formula, space group, system, theory, result
Ti2Ag2N, P-3m1, -, ML-r2SCAN, net spin moment 0.000 μB per atom
ZnMnSi2O6, C2/c, -, ML-r²SCAN+U, largest phonon DOS gap 117 cm^-1
Zr2WGe2, P4/mbm, -, ML-r2SCAN, imaginary part of the interband dielectric function at 3 eV 16.5
Sr3Ir(CN)3, P63/m, -, ML-r2SCAN, total IR intensity 10747 km/mol
Co3Ni3Cu, P4/nmm, -, ML-r2SCAN, luminous transmittance T_lum for a 10 nm thin film 20.8 %
Ru4AlS8, F-43m, -, ML-r2SCAN, magnetisation μ0M 0.044 T
Sr2La3Ta6Nb3Zn4O24, P-1, -, ML-HSE06, predicted energy gap including spin-orbit interaction 1.44 eV
Ba4Mn3O7(AlO3), Amm2, at 300 K, ML-r²SCAN+U, κph ∥ c 1.94 W m⁻¹ K⁻¹
"Ga2O3(0001) (R-3c)/InSb(111)B (F-43m), lattice match 2", -, -, ML-r²SCAN+rVV10, interface dipole barrier 0.27 eV
CsAlBr4, P4/nmm, -, ML-r²SCAN and r²SCAN+rVV10, refr. index 1.68
ZrPd6Pt, P4/mmm, -, ML-r2SCAN, N(EF) 0.78 per eV per atom
Rb2Ag2HfS4, C2/c, -, ML-r²SCAN+rVV10 shifted to the HSE06 gap, refractive index n in the crystallographic c direction at λ = 589 nm 2.29